Surrogate-model predictions for real and hypothetical materials

When one nickel and one palladium atom with their lattice sites swapped in hexagonal Ni3Pd [P-6m2] (charge: 0) is calculated with ML-r²SCAN, the defect formation energy E_form of a closely spaced antisite pair is -0.07 eV.